Estimates for ideal, clean interfaces

{"formula": "Fm-3m CaO(100) on I4/mcm Ba3SiO5(001)", "xc": "estimated r2SCAN+rVV10", "work of separation (WoS) [J m-2]": 0.63}
{"formula": "LaNi2(100)/TiC(100) stack", "xc": "estimated r2SCAN+rVV10", "work of separation (WoS) [J m-2]": 2.63}
{"formula": "CaO(100)/AgGaSe2(110) stack", "xc": "estimated r2SCAN+rVV10", "work of separation (WoS) [J m-2]": 0.45}
{"formula": "InTaO4(110)/RbO(001) stack", "xc": "estimated r2SCAN+rVV10", "work of separation (WoS) [J m-2]": 0.42}
{"formula": "Cmcm Hf3AlN(001) on C2/m Ga4GeO8(001)", "xc": "estimated r2SCAN+rVV10", "remark": "this method failed a lab check: work of separation", "work of separation (WoS) [J m-2]": 3.33}
{"formula": "HgIn(01-12)/TaSe3(001) stack", "xc": "estimated r2SCAN+rVV10", "work of separation (WoS) [J m-2]": 0.77}
{"formula": "Cs(111)/YNi2(111) stack", "xc": "estimated r2SCAN+rVV10", "work of separation (WoS) [J m-2]": 0.79}
{"formula": "Ni5Ge3(100)/Nb2B3(010) stack", "xc": "estimated r2SCAN+rVV10", "work of separation (WoS) [J m-2]": 4.7}